Learned estimates of DFT results for real and hypothetical materials (not first-principles results):

Calculations on Pt2TlS3 [R-3m, rhombohedral] with ML-DFT (r2SCAN) yield a widest phonon gap of 71 cm-1.
Calculations on orthorhombic Fe3Al2Si4(010)/orthorhombic perovskite BaTiO3(010), lattice match 2 with ML-r²SCAN+rVV10 yield a shortest distance across of 1.72 Å.
Calculations on Cr4Ti6Zr4Si7C2 [I-4m2, tetragonal] with ML-DFT (r2SCAN) (remark: probably metallic, and in good metals electrons carry most of the heat) yield a minimum lattice thermal conductivity of 1.54 W/(m K).
Calculations on CuFe2Ta2O10H2 [P-1, triclinic] (300 K) with ML-r²SCAN+U yield a heat capacity weighted anharmonic linewidth percent of frequency of 3.05.
With ML-r²SCAN+U, we obtain for V2NbLa3O9 [P-1, triclinic] a magnetisation of 0.000 T.
With ML-DFT (r2SCAN), we obtain for PtCuZr4 [P4/mmm, tetragonal] an elastic constant (C33) of 165 GPa.
Calculations on Na2Te [Pnma, orthorhombic] with ML-r²SCAN+rVV10 yield a longitudinal sound speed of 3.24 km/s.
With ML-r²SCAN+rVV10 with HSE06 band edges, we obtain for the orthorhombic NdRhO3(100)/cubic antiperovskite K3OI(100) interface (remark: 4f levels left out) a conduction offset (film less substrate) of 0.27 eV.
Calculations on Ta2Ag3Se8S [Pmm2] with ML-r²SCAN+rVV10 yield an elastic constant (C11) of 80 GPa.
With ML-DFT (r2SCAN), we obtain for Sn12Ag4Ni2La3Ba3 [P-4m2, tetragonal] a mean sound speed of 2.22 km/s.
With ML-DFT (r2SCAN), we obtain for Zr4Sr2O9F2 [Imm2, orthorhombic] an estimated gap slope with log volume of -1.70 eV.
Calculations on InLiBr2 [Ima2, orthorhombic] with ML-r²SCAN+rVV10 shifted to the HSE06 gap yield an onset of direct absorption at 1 per μm of 2.82 eV.
Calculations on YAuS2 [R-3m] with ML-DFT (r2SCAN) yield an elastic constant (C13) of 46 GPa.
With ML-DFT (r2SCAN), we obtain for SnRbIO6 [P6322, hexagonal] a largest thickness coupling k2 of 0.01 %.
With ML-DFT (r2SCAN), we obtain for Zn7Sc5Zr12 [R3m, rhombohedral] a rms Fermi velocity of 1.71 ×10⁵ m/s.
With ML-DFT (r2SCAN), we obtain for LiNbO3 [P-1] (at 300 K) a frequency below which heat is carried (90%) of 249 cm-1.